Surrogate-model predictions

{"formula": "anatase (titanium(IV) oxide)", "case": "arsenic-sodium pair (As_O–Na_Ti)", "xc": "ML-predicted DFT-HSE06", "E_bind for (As_O–Na_Ti) (q = +2) from As_O (q = +5) + Na_Ti (q = -3) (positive means attraction) [eV]": 2.33}
{"formula": "tetragonal strontium titanium trioxide", "case": "magnesium-nitrogen pair (Mg_Sr–N_O)", "xc": "estimated DFT-HSE06", "E_bind for (Mg_Sr–N_O) (q = +7) from Mg_Sr (q = 0) + N_O (q = +7) (positive means attraction) [eV]": 0.84}
{"formula": "tungstenite (tungsten(IV) sulfide)", "sg": "P63/mmc", "case": "carbon-sodium pair (C_S–Na_W)", "xc": "surrogate DFT-HSE06", "E_bind for (C_S–Na_W) (q = 0) from C_S (q = 0) + Na_W (q = -1) + h⁺ (positive means attraction) [eV]": 1.62}
{"formula": "beta-trisilicon tetranitride", "sg": "P63/m", "case": "carbon-potassium pair (C_N–K_Si)", "xc": "ML-DFT-HSE06", "E_bind for E_F at midgap (positive means attraction) [eV]": 0.78}
{"formula": "α-quartz SiO2", "sg": "P3221", "case": "F on O's site next to interstitial Na", "xc": "ML-estimated DFT-HSE06", "E_bind for neutral defects (positive means attraction) [eV]": 4.2}
{"formula": "diamond-cubic germanium", "case": "silicon-zinc pair (Si_Ge–Zn_Ge)", "xc": "ML-predicted DFT-HSE06", "E_bind for (Si_Ge–Zn_Ge) (q = -2) from Si_Ge (q = 0) + Zn_Ge (q = -2) (positive means attraction) [eV]": -0.05}
{"formula": "tetragonal rutile tin(IV) oxide", "case": "arsenic-vacancy pair (As_Sn–V_O)", "xc": "estimated DFT-HSE06", "E_bind for (As_Sn–V_O) (q = +3) from As_Sn (q = +1) + V_O (q = +2) (positive means attraction) [eV]": -0.38}
{"formula": "diamond (carbon)", "case": "phosphorus-hydrogen pair (P_C–H_i)", "xc": "estimated DFT-HSE06", "E_bind for (P_C–H_i) (q = +2) from P_C (q = +1) + H_i (q = +1) (positive means attraction) [eV]": -1.22}
{"formula": "baddeleyite (zirconium(IV) oxide)", "case": "silicon-sodium pair (Si_Zr–Na_i)", "xc": "ML-DFT-HSE06", "E_bind for neutral defects (positive means attraction) [eV]": 1.29}
{"formula": "2H-MoS2", "sg": "P63/mmc", "case": "La on Mo's site next to Li on Mo's site", "xc": "ML-predicted DFT-HSE06", "E_bind for neutral defects (positive means attraction) [eV]": 1.9}
{"formula": "wurtzite gallium mononitride", "sg": "P63mc", "case": "chlorine-lithium pair (Cl_N–Li_Ga)", "xc": "surrogate DFT-HSE06", "E_bind for (Cl_N–Li_Ga) (q = +1) from Cl_N (q = +2) + Li_Ga (q = -1) (positive means attraction) [eV]": 2.12}
{"formula": "romarchite (tin(II) oxide)", "case": "bromine-bromine pair (Br_O–Br_O)", "xc": "ML-DFT-HSE06", "E_bind for (Br_O–Br_O) (q = +2) from Br_O (q = +1) + Br_O (q = +1) (positive means attraction) [eV]": -0.12}
{"formula": "baddeleyite-type hafnium(IV) oxide", "case": "copper-magnesium pair (Cu_Hf–Mg_Hf)", "xc": "ML-DFT-HSE06", "E_bind for E_F at the CBM (positive means attraction) [eV]": -0.95}
{"formula": "HfZrO4 (hafnium zirconate)", "sg": "Pc", "case": "zinc-vacancy pair (Zn_Hf–V_Zr), modeled as an ordered alloy", "xc": "surrogate DFT-HSE06", "E_bind for (Zn_Hf–V_Zr) (q = -1) from Zn_Hf (q = -1) + V_Zr (q = 0) (positive means attraction) [eV]": 1.06}
{"formula": "cubic gallium monoarsenide", "case": "chlorine-vacancy pair (Cl_As–V_Ga)", "xc": "estimated DFT-HSE06", "E_bind for (Cl_As–V_Ga) (q = -1) from Cl_As (q = +2) + V_Ga (q = -3) (positive means attraction) [eV]": 2.7}
{"formula": "elemental silicon-I", "case": "platinum-silicon pair (Pt_Si–Si_i)", "xc": "surrogate DFT-HSE06", "E_bind for (Pt_Si–Si_i) (q = +1) from Pt_Si (q = 0) + Si_i (q = +1) (positive means attraction) [eV]": 2.32}
{"formula": "hafnon (hafnium(IV) silicate)", "case": "cadmium-strontium pair (Cd_Si–Sr_Si)", "xc": "ML-estimated DFT-HSE06", "E_bind for neutral defects (positive means attraction) [eV]": 1.14}
{"formula": "α-aluminum(III) oxide", "case": "boron-niobium pair (B_Al–Nb_Al)", "xc": "estimated DFT-HSE06", "E_bind for neutral defects (positive means attraction) [eV]": 0.62}
{"formula": "hexagonal lanthanum sesquioxide", "sg": "P-3m1", "case": "arsenic-hafnium pair (As_O–Hf_La)", "xc": "surrogate DFT-HSE06", "E_bind for (As_O–Hf_La) (q = 0) from As_O (q = -1) + Hf_La (q = +1) (positive means attraction) [eV]": 0.91}
{"formula": "4H-SiC", "sg": "P63mc", "case": "Ge on C's site next to Mn on C's site", "xc": "estimated DFT-HSE06", "E_bind for (Ge_C–Mn_C) (q = 0) from Ge_C (q = 0) + Mn_C (q = 0) (positive means attraction) [eV]": 0.11}
{"formula": "hexagonal boron nitride", "case": "arsenic-titanium pair (As_B–Ti_B)", "xc": "ML-DFT-HSE06", "E_bind for (As_B–Ti_B) (q = -1) from As_B (q = 0) + Ti_B (q = -1) (positive means attraction) [eV]": 1}
{"formula": "wurtzite BeO", "sg": "P63mc", "case": "vacancy of Be next to interstitial Cl", "xc": "ML-predicted DFT-HSE06", "E_bind for (V_Be–Cl_i) (q = 0) from V_Be (q = -1) + Cl_i (q = +1) (positive means attraction) [eV]": 3.73}
{"formula": "rhombohedral lanthanum aluminium oxide", "sg": "R-3c", "case": "copper-strontium pair (Cu_La–Sr_La)", "xc": "ML-predicted DFT-HSE06", "E_bind for (Cu_La–Sr_La) (q = +2) from Cu_La (q = +2) + Sr_La (q = 0) (positive means attraction) [eV]": 0.55}
{"formula": "ZnGaInO4", "sg": "P2/m, monoclinic", "case": "potassium replacing zinc adjacent to tantalum replacing zinc, ordered alloy", "xc": "ML-predicted DFT-HSE06", "E_bind for neutral defects (positive means attraction) [eV]": 2.8}